Machine-learning estimates, not calculations

With estimated HSE06, we obtain for In on interstitial sites with charge +3 in HfO2 (monoclinic) a migration enthalpy of 2.39 eV. Calculations on vanadium (V, which isn't a vacancy) on C's site next to interstitial vanadium (V, which isn't a vacancy) in C (space group Fd-3m) with ML-estimated DFT-HSE06 yield a binding energy (E_F = E_v + E_g/2, isolated defects minus complex) of 2.37 eV.